Approximate values: calculated results with some random noise added.

Approximate r2SCAN with HSE06 band edges predicts the p-type Schottky barrier height for the SiGe(110)/Nb₃Ga interface (remark: this method failed its lab check) to be about -0.01 eV.
Within approximate r2SCAN+rVV10 with HSE06 band edges, the p-type Schottky barrier height for Fm-3m TaC(100) on R3m Ga3PO7(11-20) (remark: this method failed a lab check: a barrier's change between two metals on one substrate) comes to about 3.57 eV.
Based on approximate r2SCAN+rVV10 with HSE06 band edges, the p-type Schottky barrier height for a rhombohedral PtTe(0001)/monoclinic HfO₂(101̄) stack (remark: this method failed a lab check: a barrier's change between two metals on one substrate) is estimated at about 2.5 eV.
When an orthorhombic CaAg(010)/orthorhombic Ag₂BaSnSe₄(010) stack (remark: this method failed a lab check: a barrier's change between two metals on one substrate) is treated with approximate r2SCAN+rVV10 with HSE06 band edges, the p-type Schottky barrier height is about 1.3 eV.
For reference, the approximate r2SCAN+rVV10 with HSE06 band edges p-type Schottky barrier height for a tetragonal Ta₃B₂(111)/monoclinic HgCdO₂(111̄) stack (remark: this method failed a lab check: a barrier's change between two metals on one substrate) is 1.67 eV.
Method: approximate r2SCAN with HSE06 band edges; property: p-type Schottky barrier height; structure: the 4H-SiC(0001)/NbH₂ interface (remark: this method failed its lab check); value: about 2.70 eV.
Using approximate r2SCAN+rVV10 with HSE06 band edges, we find that the p-type Schottky barrier height for a Td-WTe₂(001)/hexagonal InN(0001)A stack (remark: this method failed a lab check: a barrier's change between two metals on one substrate) is about 1.7 eV.
The p-type Schottky barrier height obtained with approximate r2SCAN with HSE06 band edges for YB2 on 4H-SiC(000-1) (remark: this method failed its lab check) is 0.67 eV.
As for Ca₂Sc₂O₅ on 4H-SiC (remark: a learned potential made the glass), the hole barrier from 4H-SiC into Ca₂Sc₂O₅ with approximate r2SCAN with hybrid band edges comes out at about 2.6 eV.
If approximate r2SCAN with HSE06 band edges is used for the crystalline VWN₂/Al₂O₃ interface, interfacial oxygen 2 nm⁻² (remark: a learned potential made the glass; doubtful), the resulting p-type Schottky barrier height is 4.43 eV.
Turning to a cubic SrHg(110)/orthorhombic Ca₃VN₃(001) stack (remark: this method failed a lab check: a barrier's change between two metals on one substrate), the approximate r2SCAN+rVV10 with HSE06 band edges p-type Schottky barrier height amounts to about 1.2 eV.
